# Output of a DFT surrogate (not simulated directly)

With ML-r²SCAN, we obtain for CrHf3At3N2 (P21/m) an imaginary part of the interband dielectric function at 3 eV of 7.46.
Calculations on Sn6Ta6Th (P-3) with ML-r²SCAN yield an imaginary part of the interband dielectric function at 3 eV of 15.7.
With ML-r²SCAN, we obtain for Sc3B2N (Immm) an imaginary part of the interband dielectric function at 3 eV of 9.2.
With ML-r²SCAN, we obtain for Co2Pt3Sc2 (Cmmm) an imaginary part of the interband dielectric function at 3 eV of 17.1.
Calculations on InNi2Mg2 (C2/c) with ML-r²SCAN yield an imaginary part of the interband dielectric function at 3 eV of 13.0.
Calculations on SrPd2Sn2 (P4/nmm) with ML-r²SCAN yield an imaginary part of the interband dielectric function at 3 eV of 4.40.
With ML-r²SCAN, we obtain for Pt4Ir2Rh3 (C2/m) an imaginary part of the interband dielectric function at 3 eV of 14.4.
With ML-r²SCAN, we obtain for MgGeAg2 (I4/mmm) an imaginary part of the interband dielectric function at 3 eV of 13.1.
Calculations on NiLaC2 (Cc) with ML-r²SCAN yield an imaginary part of the interband dielectric function at 3 eV of 10.1.
With ML-r²SCAN, we obtain for Zn4HfSc (Pmmm) an imaginary part of the interband dielectric function at 3 eV of 9.2.
Calculations on Ag2Bi6Ca (P4/mmm) with ML-r²SCAN yield an imaginary part of the interband dielectric function at 3 eV of 10.4.
Calculations on Ca3GaY4 (Cmmm) with ML-r2SCAN+rVV10 yield an imaginary part of the interband dielectric function at 3 eV of 6.74.
With ML-r²SCAN, we obtain for Ba6Pt13Al4 (C2) an imaginary part of the interband dielectric function at 3 eV of 11.3.
With ML-r²SCAN, we obtain for RhPd3Zr2 (P-3m1) an imaginary part of the interband dielectric function at 3 eV of 19.9.
With ML-r²SCAN, we obtain for Pd4YHo (Cmcm) an imaginary part of the interband dielectric function at 3 eV of 14.2.
Calculations on Ga2Pt8Co (C2/c) with ML-r²SCAN yield an imaginary part of the interband dielectric function at 3 eV of 13.7.
Calculations on NiTcTiTa11Ge26 (I-4m2) with ML-r²SCAN yield an imaginary part of the interband dielectric function at 3 eV of 23.0.
Calculations on MgAl (P21/m) with ML-r²SCAN yield an imaginary part of the interband dielectric function at 3 eV of 6.68.
Calculations on PdYSi2 (Cmcm) with ML-r²SCAN yield an imaginary part of the interband dielectric function at 3 eV of 12.8.
With ML-r²SCAN, we obtain for GaAu2Zn6 (Immm) an imaginary part of the interband dielectric function at 3 eV of 11.2.
Calculations on Pd3YSb2 (C2/m) with ML-r²SCAN yield an imaginary part of the interband dielectric function at 3 eV of 11.5.
Calculations on BaRhIrP2 (C2/m) with ML-r²SCAN yield an imaginary part of the interband dielectric function at 3 eV of 9.7.
Calculations on IrPb3Sr5 (R-3m) with ML-r²SCAN yield an imaginary part of the interband dielectric function at 3 eV of 8.6.
With ML-r²SCAN, we obtain for Mo3V2Ge (C2/m) an imaginary part of the interband dielectric function at 3 eV of 25.7.
Calculations on Rh5Ru5Sn4Al4Zr2 (P4/mmm) with ML-r²SCAN yield an imaginary part of the interband dielectric function at 3 eV of 15.9.
Calculations on Cu2ScLa (R-3m) with ML-r²SCAN yield an imaginary part of the interband dielectric function at 3 eV of 8.8.
With ML-r²SCAN, we obtain for CuPt2Rh9 (P4/mmm) an imaginary part of the interband dielectric function at 3 eV of 13.5.
Calculations on Pt5Cu5Ca2 (Pmmm) with ML-r²SCAN yield an imaginary part of the interband dielectric function at 3 eV of 11.4.
Calculations on Pd4Sr3P4 (Immm) with ML-r²SCAN yield an imaginary part of the interband dielectric function at 3 eV of 7.02.
Calculations on Pt6Ga10InZnMg6 (P4mm) with ML-r²SCAN yield an imaginary part of the interband dielectric function at 3 eV of 11.8.
Calculations on PdTi3S (Cmcm) with ML-r²SCAN yield an imaginary part of the interband dielectric function at 3 eV of 13.3.
With ML-r²SCAN, we obtain for Au2RhBa4 (C2/m) an imaginary part of the interband dielectric function at 3 eV of 6.78.